Ag23SbBAs7S32 (space group Cm, monoclinic) | ML-r2SCAN | average electron effective mass 0.4 m0
GaAl2CrS6 (space group C2/c, monoclinic) | ML-r2SCAN | average electron effective mass 2.0 m0
K2TlPu3O12 (space group R-3m, rhombohedral) | ML-r2SCAN+U | average electron effective mass 4 m0
CsHgZn3P3 (space group Pmm2, orthorhombic) | ML-r2SCAN | average electron effective mass 0.23 m0
Bi2MgTiO6 (space group P2_1/c, monoclinic) | ML-r2SCAN+rVV10 | average electron effective mass 1.0 m0
RbPrTe4 (space group R-3, rhombohedral) | ML-r2SCAN+rVV10 | average electron effective mass 0.7 m0
Na3CeY2Te6 (space group C2/m) | ML-r2SCAN+rVV10 | average electron effective mass 0.9 m0
Cs2Mo2O7 (space group Cc) | ML-r2SCAN+U | average electron effective mass 12 m0
B9H10Bi4O (space group P-1, triclinic) | ML-r2SCAN+rVV10 | average electron effective mass 0.6 m0
BaSrNiF6 (space group P-31c) | ML-r2SCAN+U | average electron effective mass 33 m0
Ca16Mg4Cd3HgAs4P12 (space group P-1, triclinic) | ML-r2SCAN+rVV10, without spin-orbit coupling, over all directions | average electron effective mass 0.7 m0
ZnAlCrS4 (space group Imma) | ML-r2SCAN+rVV10 | average electron effective mass 0.8 m0
Sn2CdI6 (space group P-31m, trigonal) | ML-r2SCAN+U+rVV10 | average electron effective mass 0.5 m0
BaHf2Zr2Bi4O15 (space group C2/c) | ML-r2SCAN | average electron effective mass 0.6 m0
Ca5Al4Te4Se7 (space group Imm2, orthorhombic) | ML-r2SCAN+rVV10 | average electron effective mass 0.4 m0
PbGe2O6 (space group P-4) | ML-r2SCAN+rVV10 | average electron effective mass 0.4 m0
NaCoTiSe3 (space group P2_1/m, monoclinic) | ML-r2SCAN | average electron effective mass 1.2 m0
Ba6PN2I3 (space group C2/m) | ML-r2SCAN+rVV10 | average electron effective mass 0.6 m0
Zn7V3O12(TeO4)(OH)3 (space group P6_3mc, hexagonal) | ML-r2SCAN | average electron effective mass 8 m0
Al2Tl5In3O10 (space group Pmmm, orthorhombic) | ML-r2SCAN | average electron effective mass 0.4 m0
BaAgYS3 (space group P2_1, monoclinic) | ML-r2SCAN+rVV10 | average electron effective mass 0.7 m0
Al5ZnCo5O16 (space group P1, triclinic) | ML-r2SCAN | average electron effective mass 3 m0
Sr7MnN6 (space group Pbcn, orthorhombic) | ML-r2SCAN | average electron effective mass 5 m0
RbFe5Se4S4 (space group Pcca) | ML-r2SCAN | average electron effective mass 6 m0
GaB2AsS6 (space group Cm, monoclinic) | ML-r2SCAN | average electron effective mass 0.7 m0
Y2Bi4O8Te (space group P42/mcm) | ML-r2SCAN+rVV10 | average electron effective mass 0.3 m0
Dy4Mg2Si3Ag2O15 (space group P42/mmc) | ML-r2SCAN | average electron effective mass 0.5 m0
K3H3Se6O17 (space group I2_12_12_1, orthorhombic) | ML-r2SCAN | average electron effective mass 3 m0
CsAsTeO6 (space group P312, trigonal) | ML-r2SCAN | average electron effective mass 0.6 m0
N18H6F10 (space group P-1, triclinic) | ML-r2SCAN+rVV10 | average electron effective mass 11 m0
KBa5SiAsO2 (space group Pmc2_1, orthorhombic) | ML-r2SCAN+rVV10 | average electron effective mass 0.4 m0
LiAgGaF5 (space group C2/c, monoclinic) | ML-r2SCAN | average electron effective mass 0.6 m0